These calculated values have been blurred a little, so none is exact

[approximate r2SCAN] TiO2, -5 state of In_Ti with a neighbouring V_Ti, anatase (remark: The guest and the vacancy have formal charges of one sign, so they may repel, and be kept together only by the definition): long-range migration barrier (along [0 1 0]) = 1.81 eV
[approximate HSE06] 4H-SiC, 1NN complex of B on the Si sublattice with substitutional Ga on the Si site: energy lowering upon pairing, B_Si(-1) + Ga_Si(-1) → B_Si–Ga_Si(-2) = -0.09 eV